Predictions of a model fitted to DFT

[ML-r²SCAN+rVV10] Hg₈Zn₃MnSe₁₂ (I4/m): m_h* = 0.94 m_e
[ML-r²SCAN+U] CdV₂(P₂O₇)₂ (P-1): m_h* = 8.8 m_e